Predictions of a model fitted to DFT for real and hypothetical materials.

ML-r2SCAN+U predicts that a (1 1 0)-oriented Zn₃CdSb₈O₂₄ surface (P4₂/mnm) (from the bulk band edges) has an ionization potential (IP) of 8.23 eV.

ML-DFT (LDA) predicts that Ta₂MnNi₉ (P4/mmm) has a B0 of 244 GPa.

ML-r2SCAN with HSE06 band edges predicts that MoNi3 on GaP(110) (remark: this method failed a lab check) has an electron barrier height of 1.24 eV.

ML-DFT (r2SCAN) predicts that Ba4Th3O10 (Pbca) (remark: without LO-TO splitting) has a highest optical phonon frequency at Γ of 645 cm⁻¹.

ML-r2SCAN+rVV10 gives rhombohedral CsICl₂(01-12) grown on tetragonal Ba₂ZrO₄(001) (remark: this method failed a lab check) a work of separation (WoS) of 0.24 J/m2.

ML-DFT (r2SCAN) gives Y2Pd3Si2 (C2/m) an electrical resistivity at 300 K of 38.4 micro-ohm cm.

ML-r2SCAN+rVV10 predicts that GeAsS (Pnna) (T = 300 K) has a κL (isotopically pure) of 5.5 W/(m K).

ML-r2SCAN+rVV10 with HSE06 band edges predicts that Zn(0001) on CaWO4(001) (scheelite structure) has an electron barrier height of 1.05 eV.

ML-DFT (r2SCAN) predicts that a (0 0 1)-oriented TbTi₂Pd₉ surface (P4/mmm) has a r²SCAN adsorption energy of H of -0.73 eV.

ML-DFT (r2SCAN) predicts that Zr₂MnGa₂ (P4/mbm) has an estimated band gap of 0.00 eV.

ML-DFT (r2SCAN) gives a (0 0 1)-oriented ScAl₃O₆ surface (C2/m) a surface energy per unit area of 1.18 J/m2.

ML-HSE06 with spin–orbit coupling predicts that In0.25Al0.4375Ga0.3125Sb/In0.9375Al0.0625As0.75Sb0.25 on GaSb(110) (remark: this method failed a lab check) has a ΔEc (In₀.₉₃₇₅Al₀.₀₆₂₅As₀.₇₅Sb₀.₂₅ relative to In₀.₂₅Al₀.₄₃₇₅Ga₀.₃₁₂₅Sb) of -1.07 eV.

ML-DFT (r2SCAN) gives a dilute Ca solute in Pt (platinum) an impurity solution energy relative to its pure element of -2.30 eV.

ML-DFT (r2SCAN) predicts that the (210) surface of HfBi2 (Pnma) has a workfunction of 4.22 eV.

ML-DFT (r2SCAN) gives a dilute Y solute in bcc elemental chromium an impurity solution energy relative to its pure element of 3.23 eV.

ML-DFT (r2SCAN) gives Y₄Ho₃Ti₂Al₃Ni₉ (R3m) a bare plasma frequency ωpl of 2.26 eV.

ML-r2SCAN+U gives Ba₃₀CuVO₃₂ (P4/mmm) a G of 35.8 GPa.

ML-r2SCAN+rVV10 predicts that a Mo(111) contact to Bi₂Te₃ monolayer has a work per unit area to rigidly separate the interface of 2.90 J/m2.

ML-DFT (PBEsol) predicts that CrNi₃MoAs₄ (Fmm2) has a B0 of 161 GPa.

ML-r2SCAN with HSE06's shift predicts that glassy ZrWOx (Zr:W = 91:9) (remark: a learned potential made the glass; this method failed a lab check) has an estimated optical band gap Eg from the Tauc plot of 4.42 eV.

ML-r2SCAN+D3 predicts that glassy Ge–Si–Se (41 at.% Ge, 14 at.% Si and 45 at.% Se) (remark: a learned potential made the glass) has an estimated energy gap excluding band tails of 1.43 eV.

ML-r2SCAN with HSE06's shift gives glassy Te–S (32 at.% Te and 68 at.% S) (remark: a learned potential made the glass; this method failed a lab check) an estimated optical band gap Eg from the Tauc plot of 1.14 eV.

ML-r2SCAN+rVV10 predicts that amorphous La75Si23Al2 oxynitride with 18% N (remark: a learned potential made the glass) has a density ρ of 5.67 g/cc.

ML-r2SCAN with HSE06 band edges gives Si on B's site in Sr6ScAl(BO3)6 (R-3) (in the growth that favours it most) (remark: further charges may be stable) a ΔHf (EF = E_VBM + Eg/2) of 0.61 eV.